Li2MgH4 (P4122) | ML-r2SCAN+rVV10 | shear modulus 28.9 GPa
CaMn3Ag4Bi2O14 (#71) | ML-DFT (r2SCAN) | mean linear thermal expansion at 300 K 10.0 ppm/K
Dy3Mn4NiO16 (110) (#121), from the bulk band edges | ML-hybrid DFT (HSE06) (remark: 4f levels left out) | ionization energy 7.79 eV
C24H20N4O4 (P-1) | ML-r2SCAN+rVV10 | energy of formation -0.13 eV/atom